Crystal	Symmetry	Functional	High-frequency dielectric constant
Ca2LaLiF8	I4/mmm, tetragonal	ML-r2SCAN	2.24